compound, functional, interfacial energy [J/m²]
PtTe2 on CdTe(110), ML-r²SCAN, 0.61
Hf₂Ni contact to c-BN(110), ML-r²SCAN, 2.48
"YIr on Si(110), with segregated Ga", ML-r²SCAN, -0.09
ZrZn contact to ZnO(0001), ML-r²SCAN, -2.54
CoSi contact to GaN(0001̄), ML-r²SCAN, 1.79
TaNi₂Ga contact to BP(110), ML-r²SCAN, 1.55
HfSi2 on BeTe(110), ML-r²SCAN, 0.76
CaAu5 on SiGe(001), ML-r²SCAN, 0.23
Ca2In on AlAs(001), ML-r²SCAN, -0.78
VIr contact to CdZnTe₂(110), ML-r²SCAN, 1.43
TiSb₂ contact to InAlAs₂(110), ML-r²SCAN, 0.88
ScGa2 on Ge(001), ML-r²SCAN, 0.48
LaSi contact to GaSb(110), ML-r²SCAN, -0.47
YIr on InGaP2(110), ML-r²SCAN, -0.47
Ta2AlC on β-Ga2O3(100), ML-r²SCAN, -1.23
Ba contact to InAlP₂(001), ML-r²SCAN, -1.87
YRh contact to InGaP₂(001), ML-r²SCAN, -0.68
NiZn contact to GaN(0001̄), ML-r²SCAN, 1.52
NbRh3 on AlGaSb2(001), ML-r²SCAN, 0.25
PtGa₂ contact to InP(100), ML-r²SCAN, 0.76
YAu contact to AlGaSb₂(001), ML-r²SCAN, -0.12
GdB₆ contact to InP(100), ML-r²SCAN, 0.44
V₃Pt contact to CdSe(101̄0), ML-r²SCAN, 1.11
EuSi₂ contact to ZnTe(001), ML-r²SCAN, -0.39
"TiRe contact to Si(100), with Pt segregation", ML-r²SCAN, 0.11
"TiN contact to Si(100), with Pt segregation", ML-r²SCAN, 1.47
ScB₂ contact to InGaP₂(110), ML-r²SCAN, 0.79
Ta₂Ni contact to ZnTe(110), ML-r²SCAN, 1.15
LaH₂ contact to GaAs(100), ML-r²SCAN, -0.90
PtSn₄ contact to c-BN(001), ML-r²SCAN, 4.66
PdSn contact to InAlAs₂(001), ML-r²SCAN, 0.84
V₅Si₃ contact to AlN(101̄0), ML-r²SCAN, 2.92